amorphous B30Te70; ML-r2SCAN with HSE06's shift (remark: a learned potential made the glass; this method failed a lab check); predicted Tauc optical gap: 1.00 eV
amorphous As17Sb43S27Te13; ML-r2SCAN with HSE06's shift (remark: a learned potential made the glass; this method failed a lab check); predicted Tauc optical gap: 0.66 eV
amorphous Sc47Lu19B19Si15 oxide; ML-r2SCAN with HSE06's shift (remark: a learned potential made the glass; this method failed a lab check); predicted Tauc optical gap: 5.75 eV
amorphous (Sc2O3)0.57(La2O3)0.43; ML-r2SCAN with HSE06's shift (remark: a learned potential made the glass; this method failed a lab check); predicted Tauc optical gap: 5.25 eV